Estimates, from a fitted model

For each compound: ML-estimated band gap [electron volts]; ML-estimated mean atomic volume [Å³ per atom]; ML-estimated Debye temperature [K]
Rb$_{2}$Ir$_{0.2}$Te$_{0.8}$O$_{3}$ 1.72 21.5 196
ReS0.94Te0.06Se 1.29 19.01 291
WSe0.51Te1.49 0.74 24.1 172
Rb$_{3}$Ta$_{2}$OSe$_{11}$ 1.69 29.0 147
MoSe$_{1.67}$Te$_{0.33}$ (#194) 1.45 21.0 245
LaMgTlSe3 2.10 28.1 189
yttrium dysprosium niobium oxide Y$_{0.8}$Dy$_{0.2}$NbO$_{4}$ 4.63 12.37 462
aluminum gallium phosphide Al$_{0.97}$Ga$_{0.03}$P 2.50 20.5 526
iron zinc oxide Fe$_{0.91}$Zn$_{0.09}$O 1.78 10.31 458
strontium calcium ruthenium oxide Sr$_{0.75}$Ca$_{2.25}$Ru$_{2}$O$_{7}$ 0.38 12.17 448
Co4HoO7Sr 1.33 12.87 372
MgCdTe$_{1.95}$O$_{0.05}$ 2.22 32.6 172
titanium ruthenium tin oxide Ti$_{0.92}$Ru$_{0.08}$Sn$_{2}$O$_{4}$ 1.37 15.56 289
barium phosphide Ba$_{3}$P$_{2}$ 1.09 34.8 193
KMnGe$_{3}$N$_{3}$ 1.45 16.75 340
beryllium cadmium arsenide BeCd$_{2}$As$_{2}$ 0.73 20.8 238
FeI3O6 2.01 16.63 233
calcium praseodymium silver sulfide CaPrAgS$_{3}$ 2.52 22.8 278
Ni0.83Zn0.17O 3.80 9.27 568
Si$_{0.8}$Sn$_{0.2}$ 0.79 22.5 441
Ba$_{2}$Nd$_{0.9}$La$_{0.1}$IrO$_{6}$ 0.69 15.33 341
Rb$_{2}$SnBr$_{4}$I$_{2}$ (#225) 1.89 37.5 115
thulium scandium vanadium oxide Tm$_{0.96}$Sc$_{0.04}$VO$_{4}$ 3.71 12.89 428
Mg2O6VY 3.30 11.67 558
Rb$_{2}$Ge$_{2}$Hg$_{3}$Se$_{8}$ 2.02 29.7 141
Te$_{0.01}$Se$_{0.99}$O$_{2}$ 4.19 14.65 230
Li$_{4}$Tb$_{2}$MgGeO$_{8}$ 5.43 11.09 512
YNb0.95Ta0.05O4 4.62 12.28 480
CuAuSO 1.05 16.26 185
Sr$_{2}$YGaNi$_{2}$O$_{7}$ 2.82 12.55 442
Ge$_{0.85}$Te$_{0.2}$Pb$_{0.15}$Se$_{0.8}$ 0.73 25.3 195
RbCeTe$_{1.8}$S$_{0.2}$ 1.90 38.6 158